# Approximate values from a learned model (not first-principles results)

C14H12NiN4B5 [C2/m, No. 12] was studied in ML-r²SCAN+rVV10, where its density-of-states mass of conduction electrons equals 5.8 m_e.
Rb2LiRhCl6 [R3] was studied in ML-r2SCAN, where its density-of-states mass of conduction electrons equals 4.2 m_e.
Ba2In2GaAg2F15 [P-1, No. 2] was studied in ML-r2SCAN, where its density-of-states mass of conduction electrons equals 0.53 m_e.
NaAcRuH6 [P3m1, No. 156] was studied in ML-r2SCAN, where its density-of-states mass of conduction electrons equals 1.80 m_e.
Within ML-r²SCAN+U, CoFe(AsO4)2 [I-4m2, No. 119] is found to have a density-of-states mass of conduction electrons of 14.8 m_e.
Within ML-r²SCAN+rVV10, C10H13BrN4O3 [P-1, No. 2] is found to have a density-of-states mass of conduction electrons of 7.9 m_e.
Li2PuTi2TlSnO12 [P-1, No. 2] was studied in ML-r2SCAN, where its density-of-states mass of conduction electrons equals 5.8 m_e.
Within ML-r2SCAN, MgAlNbWN4 [Pbcm, No. 57] is found to have a density-of-states mass of conduction electrons of 1.46 m_e.
Rb3NaCu2P2 [Pm, No. 6] was studied in ML-r²SCAN+rVV10, where its density-of-states mass of conduction electrons equals 0.46 m_e.
NaBa4I3O12 [Im-3m, No. 229] was studied in ML-r²SCAN+U, where its density-of-states mass of conduction electrons equals 1.26 m_e.
Within ML-r2SCAN, Mg2ZnF6 [P-3m1, No. 164] is found to have a density-of-states mass of conduction electrons of 0.54 m_e.
Rb2BaNpO5 [Immm, No. 71] was studied in ML-r2SCAN, where its density-of-states mass of conduction electrons equals 7.9 m_e.
K2NdYS4 [P2/m] was studied in ML-r²SCAN+rVV10, where its density-of-states mass of conduction electrons equals 1.01 m_e.
Within ML-r²SCAN+rVV10, RbDy2Cl7 [Pnma, No. 62] is found to have a density-of-states mass of conduction electrons of 2.45 m_e.
Na6WO6 [R-3, No. 148] was studied in ML-r2SCAN, where its density-of-states mass of conduction electrons equals 2.11 m_e.
Within ML-r²SCAN+rVV10, LiCaSnCl5 [P1, No. 1] is found to have a density-of-states mass of conduction electrons of 2.25 m_e.
Within ML-r2SCAN, K3NpMoWO10 [P21/c, No. 14] is found to have a density-of-states mass of conduction electrons of 11.1 m_e.
Within ML-r²SCAN+U+rVV10, TlPH8 [Pbcm, No. 57] is found to have a density-of-states mass of conduction electrons of 1.01 m_e.
Within ML-r²SCAN+rVV10, RbGdPo2 [R-3m, No. 166] is found to have a density-of-states mass of conduction electrons of 1.55 m_e.
Within ML-r²SCAN+U, KCoF4 [P21/c, No. 14] is found to have a density-of-states mass of conduction electrons of 32 m_e.
C12H12F4O2 [C2/c, No. 15] was studied in ML-r²SCAN+rVV10, where its density-of-states mass of conduction electrons equals 5.4 m_e.
Rb2FeGeO4 [I-4] was studied in ML-r²SCAN+U, where its density-of-states mass of conduction electrons equals 0.38 m_e.
Within ML-r²SCAN+U+rVV10, CrAsCl6 [P-31m] is found to have a density-of-states mass of conduction electrons of 7.5 m_e.
Na2Ra6Ru2Sb2O17 [P63/mmc] was studied in ML-r2SCAN, where its density-of-states mass of conduction electrons equals 5.8 m_e.